Estimates from a network trained on simulations for materials that may not exist (not simulated directly).

## monoclinic K2SrP2O7 (space group P21/c)
ML-r2SCAN results
refractive index (RI): 1.553

## orthorhombic PdO2 (space group Pmmm)
ML-r2SCAN results
refractive index (RI): 4.03

## tetragonal ordered Mg0.5Cd0.25Hg0.25O (space group I-42m)
ML-r2SCAN results
refractive index (RI): 2.16

## trigonal KScAg2B2Se6 (space group P-3)
ML-HSE06, of the electrons alone, at long wavelengths results
refractive index (RI): 2.38